CsRb8Al4Ag3F24 (F222) was studied in ML-r2SCAN, where its zero point energy equals 44.7 meV/atom. Ta5Mo4Mn (C2/m) was studied in ML-r2SCAN, where its interband ε2 (0.5 eV) equals 95. C16H14N4S2 (Pc) was studied in ML-r²SCAN with spin–orbit coupling, where its conduction spin splitting equals 0.0 meV. NaBa3NbO6 (R-3c) was studied in ML-r²SCAN shifted to the HSE06 gap, where its birefringence at long wavelengths equals 0.0108. Within ML-r2SCAN, BaAl2Se3S (P1) is found to have a Poisson ratio of 0.276. Within ML-r2SCAN, ZnAl2GeN4 (I-42m) is found to have a largest longitudinal g of 16 mV m/N. Within ML-r2SCAN, PrGdLu3Tl3O12 (Pnma) is found to have a hole polaron binding of 188 meV. Within ML-r2SCAN, Be3Co12Ir (C2/c) is found to have a Debye temperature of 458 K. Within ML-r2SCAN, TaNb2VN (P4/mmm) is found to have a longitudinal sound speed of 6.14 km/s. Within ML-r²SCAN+rVV10, Tl2CaCeSe4 (P2/m) (for T = 300 K) is found to have a median free path (heat carriers) of 9.3 nm. Within ML-r2SCAN, DyWB4 (Pbam) is found to have a vibrational free energy (200 K) of 79.2 meV/atom. Zr4PtAg (P4/mmm) was studied in ML-r2SCAN, where its transverse sound speed equals 2.29 km/s.